Surrogate-model predictions

[ML-estimated HSE06] diamond cubic Si, extra Mn atom between lattice sites and a single Si interstitial side by side: binding energy of the complex formed via Mn_i(0) + Si_i(-1) → Mn_i–Si_i(-1) = 2.33 eV
[ML-predicted HSE06] 2H-MoS2 [P63/mmc], complex of substitutional K on the Mo sublattice and N replacing a S atom: E_B (neutral) = 1.33 eV
[ML-estimated HSE06] crystalline InGaZnO4, with Ga and Zn ordered in rows, nearest-neighbour pair of the Nb-on-Zn substitution and a single Ga vacancy: charge-conserving binding energy for Nb_Zn(+3) + v_Ga(0) → Nb_Zn–v_Ga(+3) = 0.34 eV
[estimated HSE06] zircon-type HfSiO4, Sc on Si's site next to Ti on Si's site: binding energy of the -2 complex = -0.31 eV
[estimated HSE06] monoclinic HfO2, As in place of one O atom paired with an O_i interstitial: binding energy (positive if they attract) (As_O(+5) + O_i(0) → As_O–O_i(+5)) = 3.38 eV
[estimated HSE06] α-quartz SiO2, C_O-Fe_i pair: binding energy for C_O(0) + Fe_i(0) → C_O–Fe_i(0) = 2.74 eV
[ML-estimated HSE06] HfZrO4 [Pc], Fe on Zr's site next to Li on Zr's site, an ordered alloy: energy lowering upon pairing, Fe_Zr(+1) + Li_Zr(0) → Fe_Zr–Li_Zr(+1) = 0.53 eV
[estimated HSE06] alpha-Al2O3 [R-3c], Li in place of one Al atom paired with a H_i interstitial: binding energy (positive if they attract) (Li_Al(-1) + H_i(+1) → Li_Al–H_i(0)) = 1.39 eV